Output of a DFT surrogate.

formula  symmetry  system  theory  remark  result
amorphous In₃₂Sb₂₆Te₄₂  -  -  ML-r²SCAN with HSE06's shift  a learned potential made the glass; this method failed a lab check  predicted band gap energy by the Tauc method 0.4 eV
Fe₂CdSe₂S₂  R-3m  (0001)-oriented surface  ML-r²SCAN+D4  -  ionization potential 5.9 eV